Estimated by a model fitted to DFT

At the ML-predicted r2SCAN+rVV10 level, the GeTe(100) (Fm-3m)/InSb(100) (F-43m) interface shows an interfacial work of separation of 0.5 J m-2. At the ML-predicted r2SCAN+rVV10 level, the NbTe4(111) (P4/mcc)/TaN(10-10) (P-6m2) interface shows an interfacial work of separation of 0.5 J m-2. At the ML-predicted r2SCAN+rVV10 level, the RuO2(110) (P4_2/mnm)/Pt5Se4(001) (P2_1/c) interface shows an interfacial work of separation of 0.9 J m-2. According to ML-predicted r2SCAN+rVV10, CuPd(110) on YAlO3(010) (orthorhombic perovskite structure) (remark: this method failed a lab check: a work of adhesion's change between two substrates) has an interfacial work of separation of 1.9 J m-2. According to ML-predicted r2SCAN+rVV10, the SrPd5(0001) (P6/mmm)/ScPd3(111) (Pm-3m) interface has an interfacial work of separation of 3.5 J m-2. According to ML-predicted r2SCAN+rVV10, the Ru2Si(100) (Pnma)/Cr(110) (Im-3m) interface has an interfacial work of separation of 4.6 J m-2. According to ML-predicted r2SCAN+rVV10, the TaGe2(10-10) (P6_222)/Nb5Se4(100) (I4/m) interface has an interfacial work of separation of 1.3 J m-2. At the ML-predicted r2SCAN+rVV10 level, Fm-3m TaN(100) on I4/mcm Ta2Si(101) shows an interfacial work of separation of 3.5 J m-2.